Estimated by a model fitted to DFT

ML-HSE06 gives the I-Al pair (I$_{Te}$–Al$_{Cd}$) in zinc-blende cadmium telluride (F-43m) a binding energy (positive if they attract) (Al_Cd(+1) + I_Te(+1) → Al_Cd–I_Te(+2)) of -0.35 eV.
surrogate HSE06 gives the Co-F pair (Co$_{i}$–F$_{O}$) in wurtzite zinc oxide a binding energy (positive if they attract) (between neutral defects) of -0.55 eV.
ML-estimated HSE06 gives Cd on Ga's site next to Ge on Ga's site in β-Ga2O3 (C2/m) a binding energy (positive if they attract) (between neutral defects) of 3.78 eV.
ML-estimated HSE06 predicts that the Li-Be pair (Li$_{i}$–Be$_{i}$) in sinoite (disilicon dinitride oxide) has a binding energy (positive if they attract) (Be_i(0) + Li_i(-1) → Be_i–Li_i(-1)) of 0.94 eV.
estimated HSE06 gives the Mo-Li pair (Mo$_{Ga}$–Li$_{Ga}$) in wurtzite gallium nitride (P6$_{3}$mc) a binding energy (positive if they attract) (Li_Ga(-2) + Mo_Ga(+2) → Li_Ga–Mo_Ga(0)) of 2.09 eV.
ML-HSE06 predicts that B on Zr's site next to Ta on Zr's site in monoclinic ZrO2 (P21/c) has a binding energy (positive if they attract) (between neutral defects) of 3.96 eV.
estimated HSE06 predicts that the W-Al pair (W$_{Sc}$–Al$_{Sc}$) in cubic scandia (Ia-3) has a binding energy (positive if they attract) (Al_Sc(0) + W_Sc(-2) → Al_Sc–W_Sc(-2)) of 0.28 eV.
estimated HSE06 predicts that the vacancy-S pair (V$_{O}$–S$_{O}$) in quartz-type germania has a binding energy (positive if they attract) (between neutral defects) of 0.4 eV.
surrogate HSE06 predicts that the F-Be pair (F$_{O}$–Be$_{Hf}$) in m-hafnia has a binding energy (positive if they attract) (Fermi level at the host's own trapped hole's level) of 0.24 eV.
surrogate HSE06 predicts that the N-O pair (N$_{i}$–O$_{Ge}$) in germanium-I has a binding energy (positive if they attract) (O_Ge(0) + N_i(0) → O_Ge–N_i(0)) of 1.9 eV.
surrogate HSE06 predicts that the Re-Na pair (Re$_{W}$–Na$_{W}$) in 2H-tungsten diselenide has a binding energy (positive if they attract) (Na_W(-1) + Re_W(+1) → Na_W–Re_W(0)) of 0.84 eV.
ML-predicted HSE06 gives the C-Mg pair (C$_{i}$–Mg$_{Si}$) in α-quartz silica (P3$_{2}$21) a binding energy (positive if they attract) (between neutral defects) of 5.39 eV.
surrogate HSE06 gives Si on Zn's site next to Sr on Ga's site in InGaZnO4 (P2/m) (an ordered alloy) a binding energy (positive if they attract) (between neutral defects) of 3.15 eV.
ML-HSE06 predicts that the Sn-Cl pair (Sn$_{In}$–Cl$_{P}$) in zinc-blende indium phosphide (F-43m) has a binding energy (positive if they attract) (between neutral defects) of 0.51 eV.
estimated HSE06 predicts that an arsenic divacancy (V$_{As}$–V$_{As}$) in zinc-blende aluminum arsenide has a binding energy (positive if they attract) (v_As(-1) + v_As(+1) → v_As–v_As(0)) of 1.15 eV.
ML-predicted HSE06 gives the C-P pair (C$_{i}$–P$_{Zr}$) in HZO (Pc) (an ordered alloy) a binding energy (positive if they attract) (P_Zr(+1) + C_i(-2) → P_Zr–C_i(-1)) of 2.32 eV.
ML-estimated HSE06 gives Te on Si's site next to interstitial vanadium (V, which isn't a vacancy) in diamond cubic Si (Fd-3m) a binding energy (positive if they attract) (Te_Si(+1) + vanadium_i(0) → Te_Si–vanadium_i(+1)) of 1.02 eV.
ML-HSE06 predicts that the Zn-Na pair (Zn$_{Al}$–Na$_{Al}$) in α-aluminum oxide has a binding energy (positive if they attract) (between neutral defects) of 0.68 eV.
ML-estimated HSE06 predicts that the H-Zn pair (H$_{i}$–Zn$_{Mo}$) in molybdenite (molybdenum disulphide) (P6$_{3}$/mmc) has a binding energy (positive if they attract) (Zn_Mo(-1) + H_i(+1) → Zn_Mo–H_i(0)) of 1.07 eV.
ML-HSE06 gives the Si-Ag pair (Si$_{N}$–Ag$_{B}$) in c-boron nitride a binding energy (positive if they attract) (Ag_B(-1) + Si_N(-1) → Ag_B–Si_N(-2)) of 0.93 eV.
ML-predicted HSE06 gives the K-N pair (K$_{i}$–N$_{O}$) in bixbyite indium(III) oxide (Ia-3) a binding energy (positive if they attract) (Fermi level at the host's own trapped hole's level) of -2.1 eV.
estimated HSE06 predicts that the H-Bi pair (H$_{i}$–Bi$_{Si}$) in 4H-silicon carbide has a binding energy (positive if they attract) (Fermi level at the conduction band's bottom) of -0.08 eV.
surrogate HSE06 gives Ag on Si's site next to O on N's site in β-Si3N4 (P63/m) a binding energy (positive if they attract) (Ag_Si(-2) + O_N(+1) → Ag_Si–O_N(-1)) of 2.59 eV.
surrogate HSE06 predicts that the K-vacancy pair (K$_{i}$–V$_{La}$) in A-lanthana has a binding energy (positive if they attract) (between neutral defects) of 5.65 eV.